A fitted model's guesses for real and hypothetical materials (not first-principles results):

Compound  Symmetry  Case  Method  Filled surface states above valence top [eV]
Ca2ZnS3  Pnma  (101) slab  ML-r²SCAN+rVV10  0.63
Mg3Zn3B2As2O6  P1  (101) surface  ML-r²SCAN  0.365